{"compound": "amorphous Sc57Ni43 oxide", "method": "ML-r2SCAN+rVV10", "remark": "a learned potential made the glass", "E_form [eV per atom]": -3.0}
{"compound": "Ge6Se3Te80S11 glass", "method": "ML-r2SCAN+rVV10", "remark": "a learned potential made the glass", "E_form [eV per atom]": 0.1}
{"compound": "Ti0.56Y0.23Ge0.21O0.809N0.717 glass", "method": "ML-r2SCAN+rVV10", "remark": "a learned potential made the glass", "E_form [eV per atom]": -2.3}
{"compound": "96SiO2-4ZrO2 glass (mol%)", "method": "ML-r2SCAN+rVV10", "remark": "a learned potential made the glass", "E_form [eV per atom]": -3.0}
{"compound": "amorphous Bi65Si27Zn8 oxide", "method": "ML-r2SCAN+rVV10", "remark": "a learned potential made the glass", "E_form [eV per atom]": -1.9}
{"compound": "non-crystalline Ni39Al27Hf18Si16", "method": "ML-r²SCAN", "remark": "a learned potential made the glass", "E_form [eV per atom]": -0.5}
{"compound": "48.2SnO2-47.1ZrO2-4.7La2O3 glass (mol%)", "method": "ML-r2SCAN+rVV10", "remark": "a learned potential made the glass", "E_form [eV per atom]": -2.8}
{"compound": "43.9Ga2O3-56.1GeO2 glass (mol%)", "method": "ML-r2SCAN+rVV10", "remark": "a learned potential made the glass", "E_form [eV per atom]": -1.9}
{"compound": "amorphous Cu61P19Na20", "method": "ML-r²SCAN", "remark": "a learned potential made the glass", "E_form [eV per atom]": 0.0}
{"compound": "Sb13As7Te38Se42 glass", "method": "ML-r2SCAN+rVV10", "remark": "a learned potential made the glass", "E_form [eV per atom]": 0.0}
{"compound": "S21Sn17Se62 glass", "method": "ML-r2SCAN+rVV10", "remark": "a learned potential made the glass", "E_form [eV per atom]": -0.1}
{"compound": "non-crystalline Co62Si16B8Y14", "method": "ML-r²SCAN", "remark": "a learned potential made the glass", "E_form [eV per atom]": -0.2}
{"compound": "amorphous Si76Sr15P9 oxide", "method": "ML-r2SCAN+rVV10", "remark": "a learned potential made the glass", "E_form [eV per atom]": -3.0}
{"compound": "As19Te32Se49 glass", "method": "ML-r2SCAN+rVV10", "remark": "a learned potential made the glass", "E_form [eV per atom]": 0.0}
{"compound": "30.7In2O3-35.3ZrO2-34ZnO glass (mol%)", "method": "ML-r2SCAN+rVV10", "remark": "a learned potential made the glass", "E_form [eV per atom]": -2.3}
{"compound": "Ge17Sb12Se71 glass", "method": "ML-r2SCAN+rVV10", "remark": "a learned potential made the glass", "E_form [eV per atom]": -0.1}
{"compound": "Zr52N48 glass", "method": "ML-r²SCAN", "remark": "a learned potential made the glass", "E_form [eV per atom]": -1.5}
{"compound": "amorphous Ge19In21Si24Bi36", "method": "ML-r2SCAN+rVV10", "remark": "a learned potential made the glass", "E_form [eV per atom]": 0.1}
{"compound": "non-crystalline Fe64Ta36", "method": "ML-r²SCAN", "remark": "a learned potential made the glass", "E_form [eV per atom]": 0.1}
{"compound": "amorphous Ge45In14Te41", "method": "ML-r2SCAN+rVV10", "remark": "a learned potential made the glass", "E_form [eV per atom]": 0.0}
{"compound": "amorphous Hf42B39Co12Si7 oxide", "method": "ML-r2SCAN+rVV10", "remark": "a learned potential made the glass", "E_form [eV per atom]": -3.1}
{"compound": "Si23Se10S67 glass", "method": "ML-r2SCAN+rVV10", "remark": "a learned potential made the glass", "E_form [eV per atom]": -0.4}
{"compound": "44.3ZrO2-19.8Ta2O5-35.9HfO2 glass (mol%)", "method": "ML-r2SCAN+rVV10", "remark": "a learned potential made the glass", "E_form [eV per atom]": -3.5}
{"compound": "amorphous B50H34N8Sc8 at 2.591 g/cm³", "method": "ML-r2SCAN+rVV10", "remark": "a learned potential made the glass", "E_form [eV per atom]": -0.1}
{"compound": "amorphous Fe92La8 oxide", "method": "ML-r2SCAN+rVV10", "remark": "a learned potential made the glass", "E_form [eV per atom]": -2.2}
{"compound": "TaO1.944N0.37 glass", "method": "ML-r2SCAN+rVV10", "remark": "a learned potential made the glass", "E_form [eV per atom]": -2.7}
{"compound": "Al0.89Mg0.11O1.298N0.098 glass", "method": "ML-r2SCAN+rVV10", "remark": "a learned potential made the glass", "E_form [eV per atom]": -3.1}
{"compound": "Sb66Se18Te16 glass", "method": "ML-r2SCAN+rVV10", "remark": "a learned potential made the glass", "E_form [eV per atom]": 0.0}
{"compound": "amorphous Ga91Co9 oxynitride with 40% N", "method": "ML-r2SCAN+rVV10", "remark": "a learned potential made the glass", "E_form [eV per atom]": -1.4}
{"compound": "amorphous B77H23 at 2.288 g/cm³", "method": "ML-r2SCAN+rVV10", "remark": "a learned potential made the glass", "E_form [eV per atom]": 0.2}
{"compound": "Sm24Ba8S68 glass", "method": "ML-r2SCAN+rVV10", "remark": "a learned potential made the glass", "E_form [eV per atom]": -1.7}
{"compound": "61.1SiO2-28.5B2O3-6.9La2O3-3.5Na2O glass (mol%)", "method": "ML-r2SCAN+rVV10", "remark": "a learned potential made the glass", "E_form [eV per atom]": -2.9}